Machine-learning estimates, not calculations

crystal & functional & remark & work of separation [J/m2] \\
\hline
P63/mmc BN(0001) on R-3m CdCN2(01-12) & estimated r²SCAN+rVV10 & - & 0.42 \\
hexagonal MoC(10-11) covered by trigonal PtSe2(0001) & estimated r²SCAN+rVV10 & - & 1.46 \\
Pm-3m RbCaF3(100) on Fm-3m BaTe(100) & estimated r²SCAN+rVV10 & - & 0.47 \\
R-3m RbLuSe2(11-20) on R-3m BaGeF6(11-20) & estimated r²SCAN+rVV10 & - & 0.74 \\
cubic K2PdCl6(111) covered by rhombohedral SmSI(0001) & estimated r²SCAN+rVV10 & - & 0.18 \\
P4/mmm CoPt(001) on R-3m CuAlO2(11-20) & estimated r²SCAN+rVV10 & this method failed a lab check: work of separation & 1.57 \\
orthorhombic TiGe2(111) covered by D022 NbGa3(101) & estimated r²SCAN+rVV10 & - & 2.51 \\
cubic TiPtGe(110) covered by tetragonal ZnSnAs2(110) & estimated r²SCAN+rVV10 & - & 2.49 \\
Rh(001) in contact with wolframite-type InTaO4(010) & estimated r²SCAN+rVV10 & this method failed a lab check: a work of adhesion's change between two substrates & 1.8 \\
orthorhombic RuAs2(101) covered by hexagonal Hf2S(0001) & estimated r²SCAN+rVV10 & this method failed a lab check: work of separation & 4.07 \\
rhombohedral ZnTiO3(10-14) covered by tetragonal MnIr(112) & estimated r²SCAN+rVV10 & this method failed a lab check: work of separation & 1.85 \\
orthorhombic Li2PdO2(001) covered by orthorhombic YGe3(010) & estimated r²SCAN+rVV10 & this method failed a lab check: work of separation & 2.27 \\